ML-DFT-r2SCAN predicts that Cu2Rh3B2 (Pbam) has a Young's modulus of elasticity of 213 GPa.
ML-r2SCAN+rVV10 predicts that Cu2SnTe4 (R3m) has a largest site-resolved magnetic moment of 0.133 μ_B.
ML-r2SCAN+rVV10 predicts that Tl₂Y₃Cl₉ (C2/m) has a me* (DOS) of 2.8 mₑ.
ML-DFT-r2SCAN gives BaSnTeO₆ (P312) a me* (DOS) of 0.44 mₑ.